Surrogate-model predictions

- Fm-3m CaSe(100) on P-3m1 MgAl2C2(0001): ML-estimated r2SCAN+rVV10 work of separation 0.6 J/m²